According to ML-r2SCAN meta-GGA, Sc6Ge2AsSe3 [C2/m] has a ρλ along the worst axis of 36 ×10⁻¹⁶ Ω m². According to ML-r2SCAN+U, Na3Sr2V5Rh3O24 [P4/mmm] has a heat capacity per unit mass at constant volume and 298 K of 0.59 J g⁻¹ K⁻¹. According to ML-r2SCAN+rVV10, Fe₃CoTe₂Rh₂Se₄ [P3̄, trigonal] has a charge-current spin polarization P_j of 33 %. According to ML-r2SCAN meta-GGA, ordered Ba₀.₅Ca₀.₅Au₂ [Immm, orthorhombic] has an average speed of sound of 1.5 km s⁻¹. At the ML-r2SCAN meta-GGA level, intermetallic RhAu₁₂Ni₃ [P4/mmm, tetragonal] shows a highest plasma frequency ω_p in any direction of 4.9 eV. At the ML-r2SCAN meta-GGA level, Mn4Y4Zn5 [I4/m] shows a highest spin moment in any atom-centred sphere of 3.8 μB. At the ML-r2SCAN+U shifted to the HSE06 gap level, the sodium calcium manganese chloride Na₂CaMnCl₆ [R3, rhombohedral] shows an index of refraction along c at a wavelength of 589 nm of 1.7. According to ML-r2SCAN meta-GGA, BNiSi₄ [P4/mmm, tetragonal] has an optical dielectric constant (imaginary part, 633 nm) of 15. According to ML-r2SCAN meta-GGA, the strontium aluminum arsenide Sr₂AlAs [P4/mmm, tetragonal] has a visible light transmittance of a 10 nm film of 44 %. At the ML-r2SCAN meta-GGA level, intermetallic Ti₃VW [P1̄, triclinic] shows a Fermi-level density of states of 1.1 per eV per atom. At the ML-r2SCAN meta-GGA level, intermetallic Rh₃Cu₄Ga [R3̄, rhombohedral] shows a ρ_0λ product of 12 ×10⁻¹⁶ Ω m². At the ML-r2SCAN meta-GGA level, intermetallic La₃Y₂Ag₁₀Au₅ [R3c, rhombohedral] shows a visible light transmittance of a 10 nm film of 38 %.